Learned estimates of DFT results for possibly hypothetical materials (not first-principles results).

compound & symmetry & theory & electron effective mass m* [m_0] \\
\hline
Pb$_2$Be$_{12}$Zr$_4$O$_{21}$ & P$\bar{1}$ & ML-DFT-r2SCAN & 2.3 \\
Cu$_2$LuNaO$_4$ & Cm & ML-DFT-r2SCAN & 1.8 \\
RhRb$_2$OF$_5$ & I4mm & ML-r²SCAN+U & 26 \\
Zr$_2$SrO$_5$ & Pnma & ML-DFT-r2SCAN & 1.3 \\
Co$_2$MnSr$_6$Ge$_6$O$_{21}$ & Cm & ML-r²SCAN+U+rVV10 & 0.4 \\
YInMnO$_6$ & C2/c & ML-r²SCAN+U & 4 \\
TaTiSbO$_6$ & Pna2$_1$ & ML-DFT-r2SCAN & 4 \\
PdNa$_2$P$_2$O$_7$ & C2/c & ML-DFT-r2SCAN & 6 \\
Mo$_2$InNb$_2$SmO$_{14}$ & P2$_1$/m & ML-r²SCAN+U & 2.4 \\
SnMn3O8 & R-3m & ML-r²SCAN+U+rVV10 & 1.5 \\
Y$_2$CuSe$_4$ & C2/m & ML-DFT-r2SCAN & 1.2 \\
N$_2$H$_{20}$B$_{12}$ & P2$_1$/m & ML-r²SCAN+rVV10 & 3 \\
C$_{13}$H$_{12}$Cl$_2$N$_4$OPb & P$\bar{1}$ & ML-r²SCAN+rVV10 & 5 \\
UCe$_6$O$_{15}$ & P3m1 & ML-r²SCAN+rVV10 & 25 \\
V$_6$Ca$_5$Ba$_{10}$O$_{30}$ & R3 & ML-r²SCAN+U & 13 \\
Hf$_2$MnNa$_2$S$_6$ & C2/m & ML-DFT-r2SCAN & 0.9 \\
C$_{12}$H$_8$Br$_2$ZnN$_4$ & Pnnm & ML-r²SCAN+rVV10 & 5 \\
H$_{18}$N$_7$O$_3$F$_9$ & P6$_3$ & ML-r²SCAN+rVV10 & 3 \\
NbTi$_4$TaO$_{10}$ & Cc & ML-r²SCAN+U & 5 \\
ordered CaSe$_{0.5}$S$_{0.5}$ & P4/nmm & ML-DFT-r2SCAN & 0.4 \\
Cs2KNaTe2 & Ibam & ML-r²SCAN+rVV10 & 0.3 \\
SrBaHN & P$\bar{6}$ & ML-DFT-r2SCAN & 0.9 \\
Si$_{10}$H$_{11}$F$_4$N$_3$O$_6$ & C2 & ML-r²SCAN+rVV10 & 2.6 \\
Ba4Ti3S10 & P21/c & ML-DFT-HSE06 & 1.9 \\
C$_{15}$H$_{13}$Cl$_2$N$_3$O$_5$ & Cc & ML-r²SCAN+rVV10 & 10 \\
CaCu2F2 & I41/amd & ML-DFT-r2SCAN & 0.5 \\
Ge$_3$H$_{16}$C$_{12}$N$_{10}$O$_{17}$ & P312 & ML-r²SCAN+rVV10 & 6 \\
KInCl$_3$·2H$_2$O & P$\bar{1}$ & ML-r²SCAN+U & 0.6 \\
Ag2NiGeO4 & Pna21 & ML-r²SCAN+U & 0.3 \\
scandium niobate & I4$_1$/a & ML-DFT-r2SCAN & 3 \\
K6BaCl8 & R-3 & ML-r²SCAN+rVV10 & 0.5 \\
orthorhombic Fe2UO6 & #71 & ML-DFT-r2SCAN & 5 \\